Neural-network predictions for possibly hypothetical materials (not calculations).

Compound; Symmetry; Functional; Result
Bi₂Sn₃In₂; Pnnm; ML-r2SCAN+rVV10; plasma frequency 5.53 eV
GaZnNi₂Ge₂; R3m; ML-r2SCAN; plasma frequency 6.81 eV
SrPdBAl; R3m; ML-r2SCAN; plasma frequency 4.58 eV
Ag₂Ta₁₁Zr₈; Imm2; ML-r2SCAN; plasma frequency 2.88 eV
LuHf28Ni7Pd2Ru21; Pmmm; ML-r2SCAN; plasma frequency 3.03 eV
AgCuZr₂; P4mm; ML-r2SCAN; plasma frequency 3.99 eV
Ni2CuAl3; R-3m; ML-r2SCAN, from the Fermi surface; mean plasma frequency 6.12 eV
Zr3ReSnW4; I4/m; ML-r2SCAN; plasma energy in r2SCAN 3.08 eV
Sn₄AgCa₃Sr₂; P4̄m2; ML-r2SCAN; plasma frequency 2.77 eV
Ga₄In₅; P6₃/mcm; ML-r2SCAN; plasma frequency 7.33 eV
Sn₂NiSc₆; P6̄2m; ML-r2SCAN; plasma frequency 2.69 eV
Ga₉Fe₃Sn; C2/m; ML-r2SCAN; plasma frequency 3.06 eV
Hf3MnPd2; P4/mmm; ML-r2SCAN; plasma frequency 4.41 eV
SrSiIn₁₁; C2/m; ML-r2SCAN; plasma frequency 5.49 eV
NbHfSi; Pnma; ML-r2SCAN, from the Fermi surface; mean plasma frequency 3.37 eV
SrAlGe₆Pd₅Pt₄; Cm; ML-r2SCAN; plasma frequency 3.47 eV